Every entry in this file is a machine-learned estimate of what the listed functional would return, not a calculated or measured result. Some random noise has been added.

ML-predicted HSE06 predicts the neutral-interstitial binding energy for one Fe atom in an interstitial position held at a dopant-vacancy complex of composition As4V in germanium to be about 2.7 eV.
The ML-predicted HSE06 prediction for the interstitial detachment energy (cost of moving the added interstitial far from the cluster, all species neutral) of germanium containing an interstitial vanadium atom attached to a cluster of two S substituted next to a vacancy is 2.9 eV.
Within the ML-predicted HSE06 approximation, the pair binding energy (neutral charge states, negative if unbound) for one Ta atom in place of a host Si atom paired with an empty Ge lattice site at nearest-neighbour distance in SiGe, ordered as zinc blende (the real alloy is random) takes the value 2.89 eV.
Question: For Au at an interstitial site added to a monovacancy with two Zn substituted in its first shell in silicon, what is the interstitial detachment energy (cost of moving the added interstitial far from the cluster, all species neutral) in ML-predicted HSE06? Answer: 5.0 eV.
For reference, the ML-predicted HSE06 interstitial trapping energy (energy before capture minus energy after, neutral charge states throughout) for Si (Fd-3m) containing the Hf interstitial attached to a vacancy with four P on neighbouring lattice sites is 2.40 eV.
The value we adopt for the ML-predicted HSE06 binding energy (separated minus paired, all defects neutral) of germanium with the S_i defect sitting right next to N occupying one Ge site is about 2.05 eV.
Method: ML-predicted HSE06; property: total binding energy (neutral cluster relative to all its separate neutral parts, positive if bound); structure: a vacant site bordered by one Ga and three Sb in substitutional positions in Ge (Fd-3m); value: 5.2 eV.
The value we adopt for the ML-predicted HSE06 defect-defect binding energy of Si containing interstitial O and Au occupying one Si site as nearest neighbours (remark: all defects neutral) is 0.7 eV.
The pairing energy (isolated neutral defects minus neutral pair, positive if bound) obtained with ML-predicted HSE06 for one Na atom in place of a host Ge atom immediately neighbouring S occupying one Si site in SiGe (F-43m) is about 2.8 eV.
ML-predicted HSE06 predicts the pair dissociation energy (energy needed to split the neutral pair into isolated neutral defects) for the 1NN complex of the N interstitial with Ta substituting for Ge in germanium to be about 2.96 eV.
Turning to a vacant site bordered by one Sb in substitutional positions in Ge with a single vanadium interstitial attached, the ML-predicted HSE06 sequential binding energy (energy with which the preformed neutral cluster holds one further neutral interstitial) amounts to 3.2 eV.
The binding energy (separated minus paired, all defects neutral) for a single Li interstitial and a substitutional Mg atom side by side in silicon, according to ML-predicted HSE06, is 1.6 eV.
Our ML-predicted HSE06 estimate of the pair stabilization energy (energy saved by combining two neutral defects into a neutral complex) for a single Co interstitial paired with Ru at an interstitial site at nearest-neighbour distance in SiGe, ordered as zinc blende (the real alloy is random) is 1.12 eV.
As for one Zn atom in an interstitial position bound to a vacancy decorated with two S on adjacent substitutional sites in germanium (remark: all defects neutral), the incremental interstitial binding energy with ML-predicted HSE06 comes out at 3.3 eV.
When the Zn-on-Si substitution with the Sr_Si substitutional defect as its nearest neighbour in SiGe, ordered as zinc blende (the real alloy is random) is treated with ML-predicted HSE06, the defect binding energy (pair and separate parts all uncharged, positive means bound) is 0.9 eV.
With exchange and correlation described by ML-predicted HSE06, the binding energy (neutral pair relative to its separate neutral parts, positive if bound) for silicon with the Zn interstitial sitting right next to an extra Al atom between lattice sites is 0.88 eV.
The incremental binding energy (separate cluster and interstitial minus the combined complex, all neutral) for the N_i defect added to a single C3V defect in Si (Fd-3m), according to ML-predicted HSE06, is 2.03 eV.
